Machine-learning estimates, not calculations

Q: What does ML-r2SCAN+rVV10 give for I4/mmm Mn2Au(110) on Pm-3n Nb3Te(111)?
A: The work of separation W_sep is 2.9 J m⁻².

Q: What does ML-r2SCAN+rVV10 give for orthorhombic indium monosulfide (010) covered by orthorhombic hafnium monosilicide (210) (remark: this method failed a lab check: work of separation)?
A: The work of separation W_sep is 1.61 J m⁻².